Values estimated by a neural network for materials that may not exist (not calculations).

With ML-r²SCAN, we obtain for Zn5In6Au4 (space group I4mm) a sunlight absorbed by an opaque piece of 18.9 %.
With ML-r²SCAN, we obtain for Cu2Mo2Si3 (space group Cmcm) a sunlight absorbed by an opaque piece of 48.9 %.
With ML-r²SCAN, we obtain for MnWVGa (space group F-43m) a sunlight absorbed by an opaque piece of 42.8 %.
With ML-r²SCAN, we obtain for Al14ZnSi (space group Amm2) a sunlight absorbed by an opaque piece of 9.0 %.
Calculations on Cr3B2As (space group P63/mmc) with ML-r²SCAN yield a sunlight absorbed by an opaque piece of 45.6 %.
Calculations on Sn2MgSc (space group P4/mmm) with ML-r²SCAN yield a sunlight absorbed by an opaque piece of 30.7 %.
Calculations on CaSc2Pd9 (space group P4/mmm) with ML-r²SCAN yield a sunlight absorbed by an opaque piece of 46.4 %.
With ML-r²SCAN, we obtain for Ga2La2O (space group P4/mmm) a sunlight absorbed by an opaque piece of 48.7 %.
Calculations on Al6IrRh5 (space group Immm) with ML-r²SCAN yield a sunlight absorbed by an opaque piece of 46.8 %.
With ML-r²SCAN, we obtain for Zn3RuLa2 (space group Pmm2) a sunlight absorbed by an opaque piece of 35.1 %.
With ML-r2SCAN+rVV10, we obtain for La4PTeSe2 (space group P2/m) a sunlight absorbed by an opaque piece of 55.3 %.
Calculations on Ni2TiHfSi4 (space group P4mm) with ML-r²SCAN yield a sunlight absorbed by an opaque piece of 44.2 %.
Calculations on Fe2Al4Y2Ge3 (space group Fmmm) with ML-r²SCAN yield a sunlight absorbed by an opaque piece of 46.9 %.
With ML-r²SCAN, we obtain for Cu2Pd5P (space group Pbam) a sunlight absorbed by an opaque piece of 37.3 %.
Calculations on Zn3TiTa2Hf4 (space group C2/m) with ML-r²SCAN yield a sunlight absorbed by an opaque piece of 41.2 %.
Calculations on Nb4C3 (space group R3m) with ML-r²SCAN yield a sunlight absorbed by an opaque piece of 41.8 %.